Crystal; Space group; Case; Method; Remark; Result
YSrO2Br; #63; La substitutional on Sr (La_Sr); ML-r2SCAN with HSE06 band edges; further charges may be stable; E(+/0) - E_VBM 5.00 eV
Zn6KF12; #25; -; ML-r2SCAN meta-GGA; -; incompressibility 88 GPa
TiN(001) on PbWO4(001) (scheelite structure); -; -; ML-r2SCAN+rVV10; this method failed a lab check; ideal work of separation 0.89 J m-2
GaAs/Al0.5625Ga0.4375As0.5625P0.4375 interface on InSb(110); -; -; ML-HSE06 + spin-orbit coupling; this method failed a lab check; conduction-band offset (Al0.5625Ga0.4375As0.5625P0.4375 minus GaAs) 0.52 eV
Be/SiGe(110) contact; -; -; ML-r2SCAN with HSE06 band edges; this method failed a lab check; Schottky barrier height for electrons 0.52 eV
Mo on N-terminated diamond(110); -; -; ML-r2SCAN meta-GGA; -; interfacial energy σ 4.66 J m-2
Nb6TeW3Se13S6; #139; neutral Nb vacancy (V_Nb), in the niobium-rich limit; ML-r2SCAN+rVV10; -; formation energy 5.47 eV
Cr4MgN4; #10; -; ML-DFT (PBEsol); -; ΔH_f -0.67 eV atom⁻¹
Sc5Ga3; P63/mcm; (10-11) surface; ML-r2SCAN meta-GGA; -; γ_surf 1.38 J m-2
strontium acetylide (SrC2); #15; -; ML-r2SCAN+rVV10; -; incompressibility 48.3 GPa
glassy Ge41Nb27Se32; -; -; ML-r2SCAN meta-GGA; a learned potential made the glass; DC dielectric constant 20.4
In2CS; #122; T = 300 K; ML-r2SCAN meta-GGA; -; lattice contribution to thermal conductivity in the isotopically pure limit 17.5 W m⁻¹ K⁻¹
LaRuIn4; Pmma; In and La on each other's sites, charge: 0; ML-r2SCAN meta-GGA; -; energy cost of swapping two nearby atoms 1.68 eV
C17H38N4O3; #147; O vacancy (V_O), at the allowed chemical potentials that minimize its formation energy; ML-r2SCAN with HSE06 band edges; further charges may be stable; defect formation enthalpy with the Fermi energy at midgap 1.29 eV
TiO2(101) (I41/amd)/CaSc2O4(001) junction; -; -; ML-r2SCAN+rVV10; this method failed a lab check; ideal work of separation 1.47 J m-2
LiTaO3(10−10)–AgMg(110) interface; -; -; ML-r2SCAN+rVV10 with HSE06 band edges; -; Schottky barrier height for electrons 0.73 eV
SnMnZn2Cu2O6; #6; -; ML-r2SCAN+U and HSE06; -; clamped-ion dielectric permittivity ε(∞) 4.40
Sn4CoP4; #1; -; ML-r2SCAN meta-GGA; -; ΔH_f -0.06 eV atom⁻¹
VLi3SeS3; #160; -; ML-HSE06 hybrid DFT; -; clamped-ion dielectric permittivity ε(∞) 3.65
VIr3/InP(100) contact; -; -; ML-r2SCAN meta-GGA; -; interfacial energy σ 0.84 J m-2
InMg2CuTe4; #121; -; ML-r2SCAN+rVV10; -; predicted E_g 1.28 eV
magnesium monoxide (MgO); -; neutral O vacancy (V_O), in the oxygen-rich limit; ML-r2SCAN meta-GGA; -; formation energy 7.42 eV
(20-1) AuAgSe2 surface; #12; -; ML-r2SCAN+rVV10; -; electron work function 5.32 eV
glassy Si0.67Mg0.33O1.67; -; -; ML-r2SCAN meta-GGA; a learned potential made the glass; formation energy per atom -2.91 eV atom⁻¹